tetragonal CaIrRu in P4/nmm
functional: ML-r2SCAN+rVV10
interband ε_2 at 3 eV: 15.6

cubic La12Co6Bi in Im-3
functional: ML-r2SCAN meta-GGA
interband ε_2 at 3 eV: 14.5